Estimated by a model fitted to DFT

* P-3m1 TiTe2(0001) on P21/c HfO2(10-1): ML-r2SCAN+rVV10 (remark: this method failed a lab check: work of separation) work of separation 0.4 J/m²
* tetragonal ditungsten boride (001) on a rhombohedral Ba2NF(10-14) substrate: ML-r2SCAN+rVV10 (remark: this method failed a lab check: work of separation) work of separation 2.1 J/m²
* tetragonal titanium diantimonide (101) on a MoSi2-type TaNi2(001) substrate: ML-r2SCAN+rVV10 work of separation 3.1 J/m²
* cubic NiMnSb(100) on a hexagonal tantalum disilicide (0001) substrate: ML-r2SCAN+rVV10 work of separation 3.7 J/m²
* trigonal zirconium ditelluride (0001) on a tetragonal tantalum phosphide (101) substrate: ML-r2SCAN+rVV10 work of separation 0.6 J/m²
* L12 VRh3(100) on a rhombohedral barium hexafluorostannate (10-10) substrate: ML-r2SCAN+rVV10 (remark: this method failed a lab check: work of separation) work of separation 0.6 J/m²
* Im-3m W(110) on P-3m1 La2O2S(0001): ML-r2SCAN+rVV10 (remark: this method failed a lab check: work of separation) work of separation 1.5 J/m²
* Cmcm CrB(021) on R-3m Ba3V2O8(0001): ML-r2SCAN+rVV10 (remark: this method failed a lab check: work of separation) work of separation 0.5 J/m²